Machine-learning estimates, not calculations

With ML-estimated r2SCAN, we obtain for Fe migration by the interstitial mechanism in YF3 (space group Pnma) (orthorhombic, charge +1) a migration barrier of 1.06 eV.
Calculations on diffusion of La-site Re via La vacancies in La2O3 (space group P-3m1) (hexagonal, triply negative) with ML-predicted HSE06 yield a migration barrier of 2.29 eV.
Calculations on diffusion of O-site N via O vacancies in LiTaO3 (space group R3c) (rhombohedral, singly negative) with surrogate r2SCAN yield a migration barrier of 3.32 eV.
Calculations on migration of the W interstitial in Sc2O3 (space group Ia-3) (bixbyite, net charge 0) with ML-r2SCAN yield a migration barrier of 2.28 eV.
With estimated r2SCAN, we obtain for migration of the Ta interstitial in Al2O3 (space group C2/m) (θ-phase, triply positive) a migration barrier of 1.62 eV.
With ML-r2SCAN, we obtain for migration of the Ge interstitial in GaP (net charge +4) a migration barrier of 1.76 eV.
Calculations on migration of the N interstitial in Y2O3 (space group Ia-3) (bixbyite, singly negative) with ML-r2SCAN yield a migration barrier of 1.45 eV.
With ML-HSE06, we obtain for migration of the Sr interstitial in Ga2O3 (space group C2/m) (β-phase, doubly positive) a migration barrier of 0.78 eV.
Calculations on Si migration by the interstitial mechanism in ZnS (space group F-43m) (zinc-blende, charge +2) with surrogate r2SCAN yield a migration barrier of 0.87 eV.
With estimated r2SCAN, we obtain for As migration by the interstitial mechanism in ZnO (space group P63mc) (wurtzite, charge +5) a migration barrier of 1.99 eV.
With surrogate r2SCAN, we obtain for Sb migration by the interstitial mechanism in BeO (space group P63mc) (wurtzite, charge -1) a migration barrier of 1.29 eV.
With surrogate r2SCAN, we obtain for diffusion of Si-site Mo via Si vacancies in NiSi2 (space group Fm-3m) (fluorite-type) a migration barrier of 1.92 eV.